Approximate values: calculated results with some random noise added.

We consider Ti interstitial migration in GeO₂ (P4₂/mnm, #136, rutile, q=+2) (remark: At the highest saddle the closed shell isn't the lowest electronic state), for which the approximate r2SCAN meta-GGA migration barrier Em in the [0 0 1] direction is about 1.88 eV.
For the ΔE_seg (GaN bulk → interface) for substitutional As on the N site at the AlN/GaN(0001) interface (2.85×10¹⁴ per cm²), the approximate r2SCAN meta-GGA value is 0.02 eV.
Method: approximate r2SCAN+rVV10; property: separation work; structure: Pb(001) on V-ended V2AlC(0001) (211 MAX structure); value: 2.74 J m-2.
Approximate HSE06 hybrid DFT 3D migration barrier for Sn interstitial migration in Y₂O₃ (Ia3̄, #206, bixbyite, q=+4): 1.3 eV.
Method: approximate HSE06 hybrid DFT; property: pairing energy for F_{O} (q = +1) + V_{O} (q = 0) ⇌ (F_{O}–V_{O}) (q = +1) (positive = bound); structure: F on O's site next to a vacancy of O in HfO2 (Pca21); value: -0.06 eV.
If you need the ΔE_seg (GaSb bulk → interface) for N in place of Sb at the interface of InAs on GaSb(001) (1.33×10¹⁴ per cm²), approximate HSE06 hybrid DFT gives about -0.3 eV.
Turning to Al on Hf's site next to Al on Hf's site in HfO2 (Pca21), the approximate r2SCAN meta-GGA pairing energy for Al_{Hf} (q = -1) + Al_{Hf} (q = -1) ⇌ (Al_{Hf}–Al_{Hf}) (q = -2) (positive = bound) amounts to 0.16 eV.
Result for a Nb_{W}-V_{W} pair in 2H-WS₂ (P6₃/mmc, #194) (remark: Nb_W–v_W(-3) may not be converged; v_W(-3) may not be converged), approximate HSE06 hybrid DFT level, pairing energy for Fermi level at the conduction band minimum (positive = bound): -0.76 eV.
The predicted (0/-) thermodynamic transition level below the conduction band edge for O_{N} in h-BN (P6₃/mmc, #194), using approximate HSE06 hybrid DFT, is about -0.25 eV.
For the (0/2-) thermodynamic transition level above the valence band edge for a Ti_{Hf}-Hᵢ pair in zircon-type HfSiO₄, the approximate HSE06 hybrid DFT value is about 5.2 eV.
The table lists the approximate dielectric-dependent hybrid + spin-orbit coupling valence band offset of La₀.₅Y₀.₅Al₀.₅In₀.₅O₃ with respect to SrHfO₃ for the La₀.₅Y₀.₅Al₀.₅In₀.₅O₃/SrHfO₃ heterojunction grown on NdScO₃(001) as about 0.39 eV.
